These calculated values have been blurred a little, so none is exact

With approximate HSE06, we obtain for the B_Ge-V_Si pair in zinc-blende SiGe (F-43m) (an ordered alloy) a binding energy (positive if they attract) (B_Ge(-1) + v_Si(+1) → B_Ge–v_Si(0)) of 0.3 eV.
Calculations on C on Ge's site next to interstitial F in germanium with approximate HSE06 yield a binding energy with the Fermi level at the conduction band's bottom of 0.3 eV.
With approximate HSE06, we obtain for a complex of a single P atom replacing Te and one Ag atom in place of a host Cd atom at nearest-neighbour separation in zinc-blende CdTe a defect-pair binding energy for Ag_Cd(0) + P_Te(-1) → Ag_Cd–P_Te(-1) of 0.22 eV.
Calculations on Cu on the Zn sublattice adjacent to substitutional S on the O site in B4 ZnO with approximate HSE06 (remark: Cu_Zn–S_O(+4) may not be converged; Cu_Zn–S_O can rearrange into a lower defect; the host may rearrange around S_O(+2)) yield a pair binding energy (Cu_Zn(+1) + S_O(+2) + h⁺ → Cu_Zn–S_O(+4)) of 0.9 eV.
Calculations on the 1NN complex of Ge at a site normally held by Si with the Ge_Si substitutional defect in silicon with approximate HSE06 yield a binding energy (positive if they attract) (between neutral defects) of -0.31 eV.
Calculations on substitutional Mg on the Ga site as a nearest neighbour of Mg occupying one Ga site in zinc-blende GaAs (F-43m) with approximate HSE06 yield a binding energy (positive if they attract) (Mg_Ga(-1) + Mg_Ga(-1) → Mg_Ga–Mg_Ga(-2)) of -0.21 eV.
With approximate HSE06, we obtain for silicon on the hafnium site beside aluminum on the hafnium site in HfO2 (Pca21) a binding energy of the pair in charge state -1 of 0.54 eV.
With approximate HSE06, we obtain for a complex of B in place of one Si atom and La replacing a Hf atom in hafnon, HfSiO4 a binding energy (attraction positive) for B_Si(0) + La_Hf(-1) → B_Si–La_Hf(-1) of 0.72 eV.
Calculations on the nearest-neighbour configuration of the Ti vacancy and a vacancy left by a missing O atom in anatase TiO2 (I41/amd) with approximate HSE06 (remark: the host may rearrange around v_O–v_Ti(+2); a lower state of v_O–v_Ti(+2) may be missing; the host may rearrange around v_Ti(0)) yield a binding energy at E_F = the host's own trapped hole's level of 0.44 eV.
Calculations on the 1NN complex of Sn occupying one In site with substitutional N on the O site in bixbyite In2O3 with approximate HSE06 yield a reaction energy gain for N_O(+1) + Sn_In(+1) → N_O–Sn_In(+2) of -0.51 eV.
Calculations on a vacancy of N next to interstitial H in orthorhombic Si2N2O with approximate HSE06 (remark: v_N–H_i can rearrange into a lower defect; v_N can rearrange into a lower defect) yield an association energy for v_N(+1) + H_i(+1) → v_N–H_i(+2) of -0.21 eV.
With approximate HSE06, we obtain for Ga at a site normally held by Mg adjacent to interstitial H in rock-salt MgO a binding energy when E_F lies at mid-gap of -0.41 eV.
Calculations on a nearest-neighbor pair of a H interstitial and a Li atom occupying a Ga site in β-Ga2O3 with approximate HSE06 yield a pair binding energy at total charge -1 of 1.32 eV.
With approximate HSE06, we obtain for Al on Si's site next to Be on Si's site in 4H-SiC a fixed-charge binding energy (q = 0) of 0.35 eV.
With approximate HSE06, we obtain for a complex of aluminum in place of one silicon atom and magnesium replacing a silicon atom in low quartz (SiO2) a fixed-charge binding energy (q = -2) of -0.59 eV.
Calculations on Al on Si's site next to La on Zr's site in zircon, ZrSiO4 with approximate HSE06 yield a binding energy, neutral complex from neutral partners of 0.27 eV.
With approximate HSE06, we obtain for the silicon vacancy beside the nitrogen vacancy in β-Si3N4 (remark: v_Si can rearrange into a lower defect) a E_B (neutral) of 5.37 eV.
Calculations on the Ca_Al substitutional defect with Be at a site normally held by Al as its nearest neighbour in w-AlN with approximate HSE06 yield an energy gain upon Be_Al(-1) + Ca_Al(0) → Be_Al–Ca_Al(-1) of 0.75 eV.
With approximate HSE06, we obtain for the nearest-neighbour pair of a single Nb atom replacing W and a vacancy left by a missing W atom in 2H-WSe2 a binding energy (positive if they attract) (Fermi level at the valence band's top) of 0.14 eV.
Calculations on the Zr_La substitutional defect as a nearest neighbour of one F atom in place of a host O atom in hexagonal La2O3 with approximate HSE06 (remark: a level of F_O(0) may be missing) yield an association energy for F_O(0) + Zr_La(-1) → F_O–Zr_La(-1) of 0.64 eV.
With approximate HSE06, we obtain for the N vacancy immediately neighbouring Mn at a site normally held by Ga in wurtzite GaN a binding energy for E_F pinned at the conduction band's bottom of 0.94 eV.
With approximate HSE06, we obtain for a complex of the O vacancy and an empty O lattice site at nearest-neighbour separation in bromellite (BeO) a binding energy of the neutral pair of 0.42 eV.
Calculations on Al on B's site next to Al on B's site in bulk hexagonal BN with approximate HSE06 (remark: Al_B–Al_B(0) has rearranged away from the named sites) yield a pair binding energy at total charge 0 of -0.12 eV.
With approximate HSE06, we obtain for Hf on the Al sublattice adjacent to F substituting for O in theta-Al2O3 a binding energy with pair and constituents neutral of 2.13 eV.
Calculations on a vacancy on the As sublattice adjacent to the B monovacancy in zinc-blende BAs with approximate HSE06 (remark: v_As–v_B can rearrange into a lower defect; v_As(-1) can rearrange into a lower defect) yield a binding energy of the complex formed via v_As(-1) + v_B(-2) → v_As–v_B(-3) of 1.57 eV.
Calculations on Nb on Sn's site next to a vacancy of Sn in rutile SnO2 with approximate HSE06 (remark: the host may rearrange around Nb_Sn–v_Sn(0); Nb_Sn–v_Sn can rearrange into a lower defect; the host may rearrange around v_Sn(-1); v_Sn can rearrange into a lower defect) yield a binding energy (attraction positive) for Nb_Sn(+1) + v_Sn(-1) → Nb_Sn–v_Sn(0) of 2.22 eV.